Compound & Space group & Method & Remark & Result \\
\hline
orthorhombic Zn$_{2}$GaTaN$_{4}$ & Pmn2$_{1}$ & ML-DFT-r2SCAN & - & maximum longitudinal g coefficient 33 mV m/N \\
tetragonal CaScC$_{4}$O$_{10}$ & P4/ncc & ML-r2SCAN+U & - & electron eff. mass (ab plane) 7 mₑ \\
orthorhombic Sc$_{7}$Ir$_{2}$Te$_{2}$ & Imm2 & ML-DFT-r2SCAN & - & R at the reflectance dip 35 % \\
triclinic Tb$_{6}$MnI$_{10}$ & P$\bar{1}$ & ML-r2SCAN+rVV10 shifted to the HSE06 gap & - & limiting efficiency of a 0.5-micrometre-thick solar cell based on the direct absorption spectrum 18 % \\
rhombohedral LuRhS$_{3}$ & R3m & ML-r2SCAN shifted to the HSE06 gap + spin-orbit coupling & - & refractive index along the c axis at 589 nm 3.5 \\
trigonal La$_{6}$MgSn$_{2}$Se$_{14}$ & P3 & ML-r2SCAN+rVV10 shifted to the HSE06 gap & - & refractive index extrapolated to infinite wavelength 2.8 \\
triclinic La$_{3}$Ga$_{5}$ZrO$_{14}$ & P$\bar{1}$ & ML-DFT-r2SCAN & - & electron Fröhlich parameter α$_{e}$ 2.3 \\
amorphous Ta73Al20Zr7 oxide & - & ML-r2SCAN with HSE06's shift & a learned potential made the glass; this method failed a lab check & refractive index (633 nm) 2.02 \\